Rough figures, taken from calculations and perturbed at random

[approximate DFT-HSE06] monoclinic HfO2, indium–strontium complex (InHf–SrHf) (remark: the host may rearrange around In_Hf–Sr_Hf(-1)): transition level above valence band (-1/-3) = 1.65 eV
[approximate DFT-r2SCAN] Si (Fd-3m), diffusion of interstitial zirconium, diamond-cubic, q = +1, unpaired electrons: 3 (remark: If the spin changes on the way, to 1 unpaired electrons, the barrier in r2SCAN could be as low as 2.15 eV; If the spin changes on the way, to 1 unpaired electrons, the barrier in HSE06 could be as low as 2.20 eV): migration barrier (in all three dimensions) = 2.34 eV
[approximate DFT-HSE06] monoclinic Ga2O3, silicon–vacancy complex (SiGa–VO) (remark: Si_Ga–v_O(+3) has rearranged away from the named sites): transition level above valence band (+3/+1) = 2.97 eV
[approximate DFT-r2SCAN] ordered Si0.5Ge0.5 (F-43m), diffusion of interstitial vanadium, ordered zinc-blende, q = +2, unpaired electrons: 3: migration barrier (in all three dimensions) = 1.23 eV
[approximate DFT-r2SCAN] ZrO2 (P21/c), diffusion of interstitial tungsten, monoclinic, q = +6 (remark: r2SCAN's barrier changed by -0.81 eV from the smaller supercell to the larger, so it may not be converged in the cell's size; The r2SCAN search in 96 sites also met a path whose top is at only about 2.0 eV): migration barrier (along [1 0 1]) = 2.71 eV
[approximate DFT-HSE06] ZB GaAs, gallium–zinc complex (GaAs–ZnGa): binding energy (positive if they attract) (Ga_As(0) + Zn_Ga(-1) → Ga_As–Zn_Ga(-1)) = 0.64 eV
[approximate DFT-HSE06] rutile TiO2 (P42/mnm), Ga on Ti's site next to interstitial H (remark: sensitive to the host's soft mode): binding energy (positive if they attract) (Ga_Ti(-1) + H_i(0) → Ga_Ti–H_i(-1)) = 0.16 eV
[approximate DFT-HSE06] GeO2 (P42/mnm), yttrium–vacancy pair moving on the germanium sublattice, rutile, q = -5 (remark: The guest and the vacancy have formal charges of one sign, so they may repel, and be kept together only by the definition): migration barrier (within the (1 1 0) plane) = 3.08 eV
[approximate DFT-HSE06] alpha-Al2O3 (R-3c), silicon–yttrium complex (SiAl–YAl) (remark: Si_Al–Y_Al(-3) may not be converged; some electrons of Si_Al–Y_Al(-3) may be the host's own): transition level above valence band (-1/-3) = 8.12 eV
[approximate DFT-HSE06] HfZrO4 (Pc), W on Hf's site next to a vacancy of Hf, an ordered alloy (remark: some electrons of W_Hf–v_Hf(-7) may be the host's own; W_Hf–v_Hf(-7) may not be converged; W_Hf–v_Hf can rearrange into a lower defect; some electrons of W_Hf(-3) may be the host's own; v_Hf can rearrange into a lower defect; a level of W_Hf–v_Hf may be missing): binding energy (positive if they attract) (W_Hf(-3) + v_Hf(-4) → W_Hf–v_Hf(-7)) = -1.04 eV
[approximate DFT-HSE06] GaSb-I, silicon–silicon complex (SiSb–SiSb): binding energy (positive if they attract) (Fermi level at the valence band's top) = -0.47 eV
[approximate DFT-HSE06] wurtzite ZnO (P63mc), silver–aluminum complex (AgZn–AlZn): binding energy (positive if they attract) (Ag_Zn(-1) + Al_Zn(+1) → Ag_Zn–Al_Zn(0)) = 0.36 eV
[approximate DFT-r2SCAN] BN (F-43m), diffusion of interstitial platinum, zinc-blende, q = 0: migration barrier (in all three dimensions) = 4.13 eV
[approximate DFT-HSE06] wurtzite GaN (P63mc), beryllium–fluorine complex (BeGa–FN): binding energy (positive if they attract) (Be_Ga(-1) + F_N(0) → Be_Ga–F_N(-1)) = 0.5 eV
[approximate DFT-r2SCAN] Al (Fm-3m), zinc–vacancy pair moving on the aluminum sublattice, fcc: migration barrier (in all three dimensions) = 1.16 eV
[approximate DFT-HSE06] β-Si3N4 (P63/m), magnesium-on-silicon substitution (MgSi): transition level above valence band (0/-1) = 0.74 eV